{"formula": "AgNbO3/BaxCa1−xTiO3 (x = 0.5) interface grown on Sr0.5Pb0.5TiO3(001)", "xc": "an ML model of a dielectric-dependent hybrid + SOC", "remark": "this method failed a lab check", "electron barrier from the first layer into the second layer [eV]": 0.57}